ML-r2SCAN gives Cr$_{2}$GaIn$_{3}$ (space group Cm, #8) a CIELAB lightness L* of 81.6.
ML-r2SCAN gives Ge$_{2}$RhSb$_{3}$Ta$_{3}$ (space group P$\bar{6}$2m, #189) a CIELAB lightness L* of 76.1.
ML-r2SCAN predicts that Ga$_{3}$IrMo$_{3}$Rh$_{2}$ (space group P$\bar{6}$2m, #189) has a CIELAB lightness L* of 81.3.
ML-r2SCAN predicts that Pt$_{2}$Zn$_{4}$Zr$_{3}$ (space group P$\bar{6}$2m, #189) has a CIELAB lightness L* of 82.0.
ML-r2SCAN+rVV10 gives LaPdTe3 (space group P-3) a CIELAB lightness L* of 71.9.
ML-r2SCAN predicts that Ag$_{3}$Ba$_{2}$Ga$_{4}$Ni (space group P$\bar{4}$m2, #115) has a CIELAB lightness L* of 84.3.
ML-r2SCAN predicts that B$_{4}$Pt$_{4}$U (space group I4$_{1}$/acd, #142) has a CIELAB lightness L* of 76.6.
ML-r2SCAN predicts that Ba$_{8}$Mg$_{3}$Sc (space group R3m, #160) has a CIELAB lightness L* of 78.1.
ML-r2SCAN+rVV10 gives Ti3GaN2 (space group Pmmn) a CIELAB lightness L* of 79.3.
ML-r2SCAN predicts that YScNiP (space group Amm2) has a CIELAB lightness L* of 74.2.
ML-r2SCAN gives MnPd$_{6}$Y$_{2}$ (space group Fm$\bar{3}$m, #225) a CIELAB lightness L* of 77.7.
ML-r2SCAN gives Ca2Ba2Ir (space group P4/mmm) a CIELAB lightness L* of 73.5.
ML-r2SCAN predicts that Y5Mg3Cu2Ag5 (space group Pnma) has a CIELAB lightness L* of 83.2.
ML-r2SCAN predicts that Al$_{3}$Au$_{10}$La$_{8}$Mn$_{6}$Si$_{2}$ (space group P3m1, #156) has a CIELAB lightness L* of 76.7.
ML-r2SCAN predicts that IrMnY$_{2}$ (space group Fm$\bar{3}$m, #225) has a CIELAB lightness L* of 71.8.
ML-r2SCAN predicts that LaTi2Pt2 (space group I4/mmm) has a CIELAB lightness L* of 78.4.
ML-r2SCAN predicts that Al$_{9}$Pr$_{3}$Rh$_{2}$Sn$_{6}$Sr$_{11}$ (space group C2/m, #12) has a CIELAB lightness L* of 74.7.
ML-r2SCAN gives BiCa$_{7}$Pd$_{4}$Sn$_{24}$ (space group P$\bar{6}$m2, #187) a CIELAB lightness L* of 86.2.
ML-r2SCAN gives Al2Ga2Ge3Ir3 (space group Im-3m) a CIELAB lightness L* of 70.6.
ML-r2SCAN predicts that CrHfPd$_{5}$ (space group P4/mmm, #123) has a CIELAB lightness L* of 79.0.
ML-r2SCAN predicts that As$_{2}$Bi$_{5}$Nb$_{25}$Sb$_{3}$ (space group I4mm, #107) has a CIELAB lightness L* of 78.5.
ML-r2SCAN gives CeRh2P2 (space group P4/nmm) a CIELAB lightness L* of 74.5.
ML-r2SCAN gives GeRhSc$_{2}$Si (space group C2/m, #12) a CIELAB lightness L* of 73.9.
ML-r2SCAN+rVV10 predicts that Dy3CoSb (space group P63/mmc) has a CIELAB lightness L* of 73.3.
ML-r2SCAN gives AuIr$_{2}$Mg$_{2}$Sc$_{2}$Zn (space group I4mm, #107) a CIELAB lightness L* of 74.9.
ML-r2SCAN gives MgRhPd2Al2 (space group P-3m1) a CIELAB lightness L* of 77.7.
ML-r2SCAN predicts that Cu$_{2}$Zn$_{20}$Zr (space group Fd$\bar{3}$m, #227) has a CIELAB lightness L* of 85.5.
ML-r2SCAN+rVV10 gives Se$_{2}$Te$_{5}$Y$_{5}$ (space group C2/m, #12) a CIELAB lightness L* of 59.1.
ML-r2SCAN+rVV10 gives BaCaGe$_{2}$Ru$_{2}$ (space group P4mm, #99) a CIELAB lightness L* of 69.2.
ML-r2SCAN predicts that SrMg4Au5 (space group P4/mmm) has a CIELAB lightness L* of 91.1.
ML-r2SCAN predicts that AlCo$_{6}$Zn (space group Cmmm, #65) has a CIELAB lightness L* of 81.9.
ML-r2SCAN gives AuGaSc (space group R$\bar{3}$m, #166) a CIELAB lightness L* of 75.2.